Typical value at room temperature, ML-estimated electron affinity EA of ordered Gd2Se1.8S1.2: 3.5 electronvolts